Within ML-DFT-r2SCAN, a (103) slab of Mn2FeRh3Sb2 (P-4m2, tetragonal) is found to have a surface energy of 1.31 J/m².
Hf12.4Si9.7Al9.7Y7O45.3N15.9 glass was studied in ML-r2SCAN with HSE06's shift (remark: a learned potential made the glass; this method failed a lab check), where its estimated E_Tauc equals 4.31 eV.
Within ML-r2SCAN+rVV10, monolayer phosphorene on Ir(111) is found to have a Wad (unrelaxed) of 3.42 J/m².
Within ML-DFT-r2SCAN, Li3In3Sn5 (P63mc, hexagonal) is found to have a shear modulus μ of 20.2 GPa.
Nb on Mo's site in Cu2MoO4 (Fddd) was studied in ML-DD-RSH-CAM (remark: further charges may be stable), where its (0/1−) defect level above the top of the valence band equals 1.79 eV.
Within ML-DFT-r2SCAN, V4GeC2P (P-6m2, hexagonal) is found to have an intraband plasma frequency of 3.90 eV.
RbTbMgMn2Te5 (P-1, triclinic) was studied in ML-r2SCAN+rVV10, where its mh equals 1.21 m_e.
Within ML-DFT-r2SCAN, a (120) slab of Lu4CdGe4 (Pnma, orthorhombic) is found to have a surface energy of 1.19 J/m².
Within ML-r2SCAN with HSE06 band edges, vanadium replacing Ta in SrGaTaO5 (C2/c, monoclinic) (remark: further charges may be stable) is found to have a (0/1−) defect level above the top of the valence band of 3.11 eV.
Within ML-r2SCAN with HSE06 band edges, Ru2P on Si(001), with segregated Li (remark: this method failed a lab check) is found to have an n-type barrier height of 0.48 eV.
Within ML-DFT-r2SCAN, Ba3MgInGa2Cu2Pd2 (P1, triclinic) is found to have a formation energy from the elements of -0.45 eV atom⁻¹.
Mg2In4SnTe8Se2 (R3, rhombohedral) was studied in ML-r2SCAN+rVV10, where its mh equals 0.99 m_e.